Crystal & Space group & Functional & Remark & Result \\
\hline
AlAs0.9375Sb0.0625/In0.125Al0.125Ga0.75As0.8125Sb0.1875 on AlAs0.625Sb0.375(110) & - & ML-HSE06+SOC & this method failed a lab check & VBO (AlAs$_{0.9375}$Sb$_{0.0625}$ − In$_{0.125}$Al$_{0.125}$Ga$_{0.75}$As$_{0.8125}$Sb$_{0.1875}$) -0.51 eV \\
Ag$_7$TaS$_6$ & Pc & ML-r2SCAN and r2SCAN+rVV10 & - & electronic dielectric constant 7.90 \\
LaP$_3$Se$_6$ & P2$_1$/m & ML-r2SCAN+rVV10 & - & effective mass of a hole (m*$_h$) 1.06 m_0 \\
melt-quenched amorphous Ga$_{15}$Zr$_{12.4}$Al$_{10.1}$O$_{62.5}$ & - & ML-r2SCAN+rVV10 & a learned potential made the glass & Young's modulus of elasticity 130 GPa \\
cubic ScSe(100)/hexagonal MoS$_2$(0001) stack & - & ML-r2SCAN+rVV10 & this method failed a lab check & work of separation 0.61 J m⁻² \\
Sr$_3$As$_2$O$_8$(0001) (R$\bar{3}$m) contacted by face-centered cubic Au(111) & - & ML-r2SCAN+rVV10 with HSE06 band edges & this method failed a lab check & Schottky barrier height for electrons 4.28 eV \\
Hg0.6875Zn0.1875Cd0.125Te/Zn0.25Mg0.75Te on CdTe(001) & - & ML-HSE06+SOC & this method failed a lab check & VBO (Hg$_{0.6875}$Zn$_{0.1875}$Cd$_{0.125}$Te − Zn$_{0.25}$Mg$_{0.75}$Te) 0.79 eV \\
melt-quenched amorphous Si$_{17.4}$Mg$_{15.9}$Ta$_{4.5}$O$_{62.1}$ & - & ML-DFT-HSE06 & a learned potential made the glass & predicted band gap including tail states 5.32 eV \\